According to ML-r2SCAN meta-GGA, hexagonal Ba2LaZn6 (P6/mmm) has a plasma energy ħω_p of 3.75 eV.

At the ML-r²SCAN, from the Fermi surface level, tetragonal SmOs2Si2 (I4/mmm) shows an average plasma frequency ωp of 4.83 eV.

According to ML-r2SCAN meta-GGA, hexagonal AlPd2Mg (P6_222) has a plasma energy ħω_p of 6.30 eV.

At the ML-r2SCAN meta-GGA level, cubic ZrTi7C5N3 (Pm-3m) shows a plasma energy ħω_p of 5.22 eV.

At the ML-r²SCAN, from the Fermi surface level, Zr2NbBi (P4/mmm) shows an average plasma frequency ωp of 4.16 eV.

At the ML-r2SCAN meta-GGA level, orthorhombic Ba4InGa3 (Pmm2) shows a plasma energy ħω_p of 2.10 eV.

At the ML-r2SCAN meta-GGA level, monoclinic Mg6TiAlCo3Au8 (C2) shows a plasma energy ħω_p of 3.36 eV.

At the ML-r2SCAN meta-GGA level, tetragonal Al8Ir (I4/mmm) shows a plasma energy ħω_p of 6.70 eV.

According to ML-r2SCAN meta-GGA, tetragonal MgZrSi2 (P4/mmm) has a plasma energy ħω_p of 6.09 eV.

According to ML-r2SCAN meta-GGA, tetragonal LaCoIn5 (P4/mmm) has a plasma energy ħω_p of 4.01 eV.

At the ML-r2SCAN meta-GGA level, hexagonal Ba2RhLi (P6_3/mmc) shows a r2SCAN plasma frequency of 1.91 eV.

According to ML-r2SCAN meta-GGA, HfTa3Ni3C6 (F222) has a r2SCAN plasma frequency of 2.55 eV.